{"compound": "amorphous B43Si35Ti11Ni11 oxynitride with 18% N", "method": "ML-r2SCAN with HSE06's shift", "remark": "a learned potential made the glass; this method failed a lab check", "index of refraction at 633 nm": 1.701}
{"compound": "Ta4W3Ru", "space_group": "Pmmm, #47", "method": "ML-r2SCAN", "spectral width of the hyperbolic regime [eV]": 0.000}
{"compound": "K2ZnSnTe4", "space_group": "I-42m, #121", "method": "ML-r2SCAN+rVV10 and r2SCAN", "maximum longitudinal piezoelectric stress coefficient [C m⁻²]": 0.11}
{"compound": "SrSb3(MoO4)6", "space_group": "P1, #1", "method": "ML-r2SCAN+U", "electron DOS effective mass [m₀]": 6.3}
{"compound": "FeAs(PO4)2F2", "space_group": "P-1", "method": "ML-r2SCAN+U shifted to the HSE06 gap", "limiting efficiency of a 0.5-micrometre-thick solar cell based on the direct absorption spectrum [%]": 0.5}
{"compound": "Sr5Sc2P7", "space_group": "P-1, #2", "method": "ML-r2SCAN+rVV10", "energy separation between the two lowest conduction bands [eV]": 0.18}
{"compound": "UO3", "space_group": "R-3c, #167", "method": "ML-r2SCAN shifted to the HSE06 gap", "limiting efficiency of a 0.5-micrometre-thick solar cell based on the direct absorption spectrum [%]": 0.7}
{"compound": "DyPtSi", "space_group": "P63mc, #186", "method": "ML-r2SCAN", "remark": "probably metallic, and in good metals electrons carry most of the heat", "κL,min [W/m-K]": 0.674}
{"compound": "InF", "space_group": "Aem2, #39", "system": "S_F, in the growth that favours it most", "method": "ML-r2SCAN with HSE06 band edges", "remark": "further charges may be stable", "defect formation energy ΔHD,q (q = -1, EF = EV) [eV]": 1.64}
{"compound": "Fe2Pd9Se", "space_group": "P4/mmm, #123", "method": "ML-r2SCAN", "predicted band gap with SOC [eV]": 0.00}
{"compound": "Cu3Cr4S8", "space_group": "R3m, #160", "method": "ML-r2SCAN", "universal anisotropy index A^U": 0.155}
{"compound": "Co3In", "space_group": "P4/mmm, #123", "method": "ML-r2SCAN", "ρλ [×10⁻¹⁶ Ω m²]": 9.6}